Crystal & Space group & Method & ρ × λ (worst axis) [×10⁻¹⁶ Ω m²] \\
\hline
rhombohedral N3 Sc8 Se1 Te3 & No. 166 & ML-DFT-r2SCAN & 69 \\
trigonal Cr1 Ir1 O6 Pd1 & No. 163 & ML-r2SCAN+U & 88 \\